These calculated values have been blurred a little, so none is exact

Task: estimate the approximate HSE06 result for the Mg_Al-N_O pair in θ-Al2O3.
Answer: binding energy with pair and constituents neutral 1.44 eV

Task: estimate the approximate HSE06 result for the In_Ga-Si_Ga complex in beta-Ga2O3 in C2/m.
Answer: energy released by the reaction In_Ga(0) + Si_Ga(+1) → In_Ga–Si_Ga(+1) -0.25 eV

Q: What does approximate HSE06 give for substitutional carbon on the boron sublattice paired with a hydrogen atom at an interstitial site in h-BN in P63/mmc?
A: The pair binding energy for a Fermi level at the valence band's top is -0.53 eV.

Task: estimate the approximate HSE06 result for P on Si's site next to a vacancy of O in zircon, ZrSiO4.
Answer: association energy for P_Si(-1) + v_O(-2) → P_Si–v_O(-3) 1.81 eV

Q: What does approximate HSE06 give for substitutional S on the O sublattice next to Zr substituting for Hf in monoclinic HfO2 (remark: S_O–Zr_Hf(+6) has rearranged away from the named sites; S_O–Zr_Hf(+6) may not be converged; the host may rearrange around S_O(+6); S_O(+6) may not be converged)?
A: The binding energy (positive if they attract) (S_O(+6) + Zr_Hf(0) → S_O–Zr_Hf(+6)) is -0.11 eV.

Task: estimate the approximate HSE06 result for a vacancy of Te next to a vacancy of Te in sphalerite-type CdTe.
Answer: binding energy for all-neutral constituents -0.03 eV

Task: estimate the approximate HSE06 result for O on N's site next to interstitial F in wurtzite GaN (remark: O_N–F_i(+2) can rearrange into a lower defect; F_i can rearrange into a lower defect).
Answer: binding energy (attraction positive) for O_N(+1) + F_i(+1) → O_N–F_i(+2) -0.32 eV

Q: What does approximate HSE06 give for the first-neighbour pair formed by a single Mg atom replacing Zn and substitutional Li on the Zn site in InGaZnO4 in P2/m (an ordered alloy)?
A: The binding energy (positive if they attract) (Fermi level at the valence band's top) is 0.12 eV.

Task: estimate the approximate HSE06 result for the first-neighbour pair formed by a single Cu atom replacing Ga and Sn at a site normally held by Ga in zinc-blende GaAs in F-43m.
Answer: binding energy of the 0 complex 0.43 eV

Q: What does approximate HSE06 give for substitutional Sn on the Si sublattice beside Pt substituting for Si in silicon?
A: The binding energy with pair and constituents neutral is 0.06 eV.

Q: What does approximate HSE06 give for substitutional La on the Zr sublattice paired with an Y_Hf substitution in Hf0.5Zr0.5O2 in hafnia's polar orthorhombic form, with Hf and Zr in alternate (001) planes (remark: the host may rearrange around La_Zr–Y_Hf(+1); the host may rearrange around La_Zr(+1))?
A: The fixed-charge binding energy for La_Zr(+1) + Y_Hf(0) → La_Zr–Y_Hf(+1) is 1.06 eV.

Task: estimate the approximate HSE06 result for substitutional Ta on the Zr sublattice next to a missing Zr atom in monoclinic ZrO2 (remark: v_Zr can rearrange into a lower defect).
Answer: fixed-charge binding energy for Ta_Zr(+1) + v_Zr(-4) → Ta_Zr–v_Zr(-3) 1.29 eV

Q: What does approximate HSE06 give for Ga substituting for Al and B at a site normally held by Al on neighbouring sites in wurtzite AlN?
A: The charge-neutral pair binding energy is -0.21 eV.

Q: What does approximate HSE06 give for Hf on the Y sublattice directly beside an extra H atom between lattice sites in bixbyite Y2O3?
A: The pair binding energy (Hf_Y(+1) + H_i(-1) → Hf_Y–H_i(0)) is -0.02 eV.

Q: What does approximate HSE06 give for Li substituting for Zn beside Cu replacing a Zn atom in zincite (ZnO) (remark: Li_Zn probably holds its hole too weakly here)?
A: The binding energy (positive if they attract) (Cu_Zn(0) + Li_Zn(-1) → Cu_Zn–Li_Zn(-1)) is -0.06 eV.

Task: estimate the approximate HSE06 result for the Al_Ti-V_O complex in tetragonal SrTiO3 (remark: sensitive to the host's soft mode; the perfect host can distort, which the reference lacks).
Answer: binding energy of the pair in charge state +1 0.4 eV

Q: What does approximate HSE06 give for the 1NN complex of one H atom in an interstitial position with Ca occupying one La site in rhombohedral LaAlO3?
A: The binding energy, neutral complex from neutral partners is 5.03 eV.